Provenance: each value below was estimated by a machine-learned model emulating the named method, and none was calculated or measured. Some random noise has been added.

Applied to a substitutional Be atom sitting between the Lu film and the Si(111) surface (remark: an idealized interface), estimated r2SCAN gives the bulk-to-interface transfer energy (dopant energy at the best interface site minus that in the semiconductor) as -1.5 eV.
Estimated r2SCAN segregation energy (negative when the best interface site is more stable than a site inside the semiconductor) for the Sc_i defect in the interfacial region of amorphous SiO1.22N0.52/Si(001) (remark: an idealized interface; a learned potential made the glass): -1.8 eV.
Evaluating the energy of segregation (dopant at the optimal interface site minus dopant in the semiconductor) for the Bi-on-Si substitution at the interface of Si(111) with an overlayer of Ir2Si (Co2Si type) (remark: an idealized interface) with estimated r2SCAN gives -1.3 eV.
We consider Mo3Si (A15) on Si(111) with one Zn atom in place of a host Si atom at the interface (remark: an idealized interface), for which the estimated r2SCAN best-site segregation energy is -1.6 eV.
For the solute segregation energy (energy with the dopant at its preferred interface site less that with it in the semiconductor) of an interface between Lu5Si3 and Si(001) containing the Ta interstitial (remark: an idealized interface), estimated r2SCAN yields -3.00 eV.
